Estimated by a model fitted to DFT

| Compound | Theory | Remark | Work of separation [J/m²] |
|---|---|---|---|
| PdSi(011) on an Y3GaO6(110) substrate | estimated r²SCAN+rVV10 | this method failed a lab check: work of separation | 1.63 |
| R-3m PtCoO2(01-12) on P4/nmm LaCuOSe(100) | estimated r²SCAN+rVV10 | this method failed a lab check: work of separation | 0.94 |
| P63/mmc Sr(0001) on P3112 V6C5(0001) | estimated r²SCAN+rVV10 | - | 2.23 |
| Pd7Se4(110) on a Nb(110) substrate | estimated r²SCAN+rVV10 | - | 3.94 |
| MgB2(10-11) on a TbNiSb(110) substrate | estimated r²SCAN+rVV10 | this method failed a lab check: work of separation | 2.01 |
| YB2(10-11) on a BaZnOS(010) substrate | estimated r²SCAN+rVV10 | this method failed a lab check: work of separation | 0.89 |
| BaAg2(112) on a TiN(100) substrate | estimated r²SCAN+rVV10 | - | 1.04 |
| HfTe2(0001) on a bcc W(100) substrate | estimated r²SCAN+rVV10 | - | 1.8 |
| K2MgH4(001) on a PrBr3(10-10) substrate | estimated r²SCAN+rVV10 | - | 0.18 |
| Pb(100) on a ZrS(001) substrate | estimated r²SCAN+rVV10 | - | 0.78 |
| BaO2(110) on a Sc4C3(110) substrate | estimated r²SCAN+rVV10 | - | 2.01 |
| Co2MnGe(110) on an Al(100) substrate | estimated r²SCAN+rVV10 | - | 3.38 |
| I4/mmm TiH2(101) on I4/mmm La2O2Te(103) | estimated r²SCAN+rVV10 | this method failed a lab check: work of separation | 0.93 |
| Fe(110) on MoO2(−101) (tugarinovite structure) | estimated r²SCAN+rVV10 | this method has passed no lab check, and failed one on pairs that react | 2.3 |
| P-6m2 WC(10-10) on Fm-3m PbSe(100) | estimated r²SCAN+rVV10 | this method failed a lab check: work of separation | 1.04 |
| Na(100) on a ZrNi3(10-10) substrate | estimated r²SCAN+rVV10 | - | 1.43 |
| NbRh3(100) on a Co2MnGa(100) substrate | estimated r²SCAN+rVV10 | - | 5.88 |
| Pt(110) on an YIr2(110) substrate | estimated r²SCAN+rVV10 | - | 4.41 |
| PtS2(0001) on a SrSb2O6(11-20) substrate | estimated r²SCAN+rVV10 | - | 0.35 |
| Al(111) on a RbErS2(10-14) substrate | estimated r²SCAN+rVV10 | this method failed a lab check: work of separation | 0.66 |
| LaNi2(111) on a Nb2Se(100) substrate | estimated r²SCAN+rVV10 | - | 1.95 |
| Fe3Si(110) on a Hf2S(0001) substrate | estimated r²SCAN+rVV10 | - | 3.94 |
| Ag(110) on a LiRhO2(10-14) substrate | estimated r²SCAN+rVV10 | this method failed a lab check: work of separation | 1.45 |
| PdCoO2(0001) on a Be(10-10) substrate | estimated r²SCAN+rVV10 | - | 5.41 |